Estimated by a model fitted to DFT

- Bi2Ru2O7(110)/RbI(110): ML-estimated r²SCAN+rVV10 (remark: this method failed a lab check: work of separation) ideal work of separation 0.55 J/m²
- Cu3Al(001)/CaMoO4(101): ML-estimated r²SCAN+rVV10 (remark: this method failed a lab check: work of separation) ideal work of separation 0.86 J/m²
- Zr5Ge3(0001)/RuAl2(001): ML-estimated r²SCAN+rVV10 (remark: this method failed a lab check: work of separation) ideal work of separation 2.83 J/m²
- TmIn3(100)/TbZn(100): ML-estimated r²SCAN+rVV10 ideal work of separation 2.39 J/m²
- LaPb3(111)/ferroelectric orthorhombic HfO2(100): ML-estimated r²SCAN+rVV10 (remark: this method failed a lab check: work of separation) ideal work of separation 0.86 J/m²
- Immm Nb3B4(001) on P6/mmm AlB2(0001): ML-estimated r²SCAN+rVV10 ideal work of separation 4.76 J/m²
- rhombohedral Al2O3(0001)/SiC2N4(111): ML-estimated r²SCAN+rVV10 ideal work of separation 1.56 J/m²
- CsICl2(10-11)/PbI2(0001): ML-estimated r²SCAN+rVV10 ideal work of separation 0.18 J/m²
- Ti3InN(111)/Ac(111): ML-estimated r²SCAN+rVV10 ideal work of separation 2.3 J/m²
- P63/mmc Pt2Si3(0001) on Fm-3m La(111): ML-estimated r²SCAN+rVV10 ideal work of separation 3.61 J/m²
- YMg(111)/SrSb2O6(11-20): ML-estimated r²SCAN+rVV10 (remark: this method failed a lab check: work of separation) ideal work of separation 4.4 J/m²
- Fd-3m YNi2(100) on P63mc CdS(11-20): ML-estimated r²SCAN+rVV10 (remark: this method failed a lab check: work of separation) ideal work of separation 2.46 J/m²